# Neural-network predictions (not calculations)

Formula  Symmetry  System  Functional  Remark  Result
amorphous Al42Sb42P16 oxide  -  -  ML-r2SCAN+rVV10  a learned potential made the glass  density 4.26 g/cc
orthorhombic silicon disulfide (110)/cubic cesium fluoride (100), fit 2  -  -  ML-r2SCAN+rVV10 with HSE06 band edges  -  ΔEv (film relative to the substrate) 0.17 eV
melt-quenched amorphous Te₅₄In₂₅Si₂₁  -  -  ML-r2SCAN+rVV10  a learned potential made the glass  density 5.04 g/cc
melt-quenched amorphous K₂O-SiO₂-B₂O₃ (33.1 mol% K₂O and 7.7 mol% B₂O₃, balance SiO₂)  -  -  ML-r2SCAN+rVV10  a learned potential made the glass  density 2.32 g/cc
Hg₀.₆₂₅Zn₀.₃₇₅S₀.₈₁₂₅Te₀.₁₈₇₅/Cd₀.₁₈₇₅Zn₀.₈₁₂₅Se heterojunction, strained to AlAs₀.₅₆₂₅P₀.₄₃₇₅ (001)  -  -  ML-HSE06 + spin-orbit coupling  this method failed a lab check  ΔEv (first layer relative to the second layer) 0.26 eV
Cu3 Rb1 Se2  C2  -  ML-r2SCAN+rVV10  without LO-TO splitting  top zone-centre optical mode 247 1/cm
Ga1 Ir1 V2  F4̄3m  -  ML-r²SCAN  -  E_form -0.49 eV atom⁻¹
KNa2GaO3  Pnma  -  ML-r²SCAN  -  average electron effective mass 0.39 m₀
Ba3MgGaSi2  Imm2  -  ML-r²SCAN  -  predicted VBM–CBM gap 0.00 eV
Ga8 Ir1 Sc2  P4/mmm  -  ML-r²SCAN  -  intrinsic resistivity at 300 K 22.1 uOhm cm
BiY₀.₇₅Al₀.₂₅O₃/SrSn₀.₇₅Zr₀.₂₅O₃ heterojunction, strained to K₀.₅Ag₀.₅NbO₃ (001)  -  -  an ML model of a dielectric-dependent hybrid + spin-orbit coupling  this method failed a lab check  ΔEv (first layer relative to the second layer) 1.67 eV
Pt2 S6 Sb1  C2/m  -  ML-r2SCAN+rVV10  -  E_form -0.32 eV atom⁻¹
Co2Te6As3P3O23  P21  -  ML-r2SCAN+U  -  elastic shear modulus 22.3 GPa
Sc5SiSe5  Cm  (001) surface  an ML model of the study of adsorption in HSE06 (starting from r2SCAN's structures)  -  HSE06 adsorption energy of O -1.04 eV
Nb5Rh  Cmmm  (131) surface  ML-r²SCAN  -  work function φ 4.42 eV
P-4m2 HgCdTe2(001) [zincblende (100)] on P63/mmc MoTe2(0001)  -  -  ML-r2SCAN+rVV10 with HSE06 band edges  -  ΔEv (film relative to the substrate) 0.23 eV